Machine-learning estimates, not calculations

Task: estimate the surrogate HSE06 result for a complex of a F interstitial and an extra, interstitial K atom in wurtzite GaN (remark: shallow levels aren't counted).
Answer: position of the +1/0 level above the VBM 0.28 eV

Q: What does ML-HSE06 give for a complex of an iodine atom occupying an oxygen site and an extra, interstitial carbon atom in anatase TiO2 (remark: shallow levels aren't counted)?
A: The (+1/0) level measured from the valence band maximum is 3.46 eV.

Q: What does surrogate HSE06 give for Ti on Ga's site next to Zr on In's site in crystalline InGaZnO4, with Ga and Zn ordered in rows?
A: The fixed-charge binding energy for Ti_Ga(+1) + Zr_In(+1) → Ti_Ga–Zr_In(+2) is -0.14 eV.

Q: What does surrogate r2SCAN give for Au_N + V_N complex in TaN (P-6m2) (WC-type)?
A: The long-range migration barrier is 4.95 eV.